Q: What does ML-DFT-r2SCAN give for Sr2In3Ag5Sn3Bi (Cmm2)?
A: The imaginary part of the dielectric constant due to interband transitions at 1.25 eV is 30.4.

Q: What does ML-r²SCAN+U+rVV10 shifted to the HSE06 gap give for Cs2WF6 (C2/m)?
A: The direct absorption onset at α = 10 μm⁻¹ is 6.24 eV.

Task: estimate the ML-DFT-r2SCAN result for tetragonal Pd5Ga2Si (#139).
Answer: absorptive part ε2 of the complex permittivity for 633 nm light 17.9

Task: estimate the ML-r²SCAN+rVV10 result for trigonal HgIn2Se3 (#156).
Answer: DOS(EF) 0.0474 per eV per atom

Q: What does ML-DFT-r2SCAN give for orthorhombic Zr3PdGa3 (#44)?
A: The elastic stiffness constant C13 is 82 GPa.

Q: What does ML-DFT-r2SCAN give for triclinic NaCuS5 (#1)?
A: The clamped-ion polarisability is 21.9 Å³ per formula unit.

Task: estimate the ML-r²SCAN+rVV10 result for AgMg(110) on top of PtSi(111) (remark: this method failed a lab check).
Answer: contact angle 9 deg

Q: What does ML-DFT-r2SCAN give for orthorhombic Sc2NiRh4AsC2 (#65)?
A: The abs(P(EF)) is 2.4 %.

Q: What does ML-DFT-r2SCAN give for Ca2Ti3 (Cmcm)?
A: The energy of the lowest-lying plasmon is 10.3 eV.

Q: What does ML-DFT-r2SCAN give for cubic AgBaCuZn (#216)?
A: The elastic stiffness constant C44 is 9.7 GPa.

Q: What does ML-r²SCAN+rVV10 shifted to the HSE06 gap give for tetragonal Sr8As5I (#82)?
A: The η_max of an ideal 0.5 μm thick solar cell (direct transitions only) is 19.3 %.

Q: What does ML-r²SCAN+rVV10 give for monoclinic RbHoV2O7 (#14)?
A: The Young's modulus E is 63 GPa.

Q: What does ML-DFT-r2SCAN give for rhombohedral CaCd8Ni7Pt16O32 (#160)?
A: The ρ_calc is 10.5 g/cm³.

Q: What does ML-HSE06 + SOC give for In0.5Al0.1875Ga0.3125P/Zn0.5Cd0.5S, coherently strained to (001)-oriented GaAs?
A: The estimated energy gap of In0.5Al0.1875Ga0.3125P is 2.18 eV.

Q: What does ML-r²SCAN with HSE06 band edges give for the point defect S(P) in tetragonal AuP2 (#96) (in the growth environment that most promotes this defect) (remark: further charges may be stable)?
A: The formation energy (charge +1, Fermi level at VBM) is 0.34 eV.

Q: What does ML-DFT-r2SCAN give for La2Pd5V (I4mm)?
A: The imaginary part of the dielectric constant due to interband transitions at 2 eV is 18.1.